| crystal | symmetry | functional | incompressibility [GPa] |
|---|---|---|---|
| Ca4YS5 | I4/mmm | ML-DFT (r2SCAN) | 68 |